{"compound": "Bi3LiO7Si", "space_group": "P63", "system": "chlorine on the oxygen site", "method": "an ML model of the study of a defect (r2SCAN, against HSE06's band edges, with one trapped carrier's self-interaction removed)", "remark": "further charges may be stable", "defect formation energy (DFE) with EF at the center of the band gap, under defect-favoring growth conditions [eV]": 1.67}